{"formula": "Nd2Ti2O7", "sg": "P21/m", "xc": "ML-r2SCAN+rVV10", "shear modulus [GPa]": 61}
{"formula": "TiCo8", "sg": "I4/mmm", "xc": "ML-DFT-r2SCAN", "shear modulus [GPa]": 86}